ML estimates for possibly hypothetical materials.

Ti₂PoO₆ (P1̄, no. 2) | ML-r2SCAN meta-GGA | bulk modulus B0: 118 GPa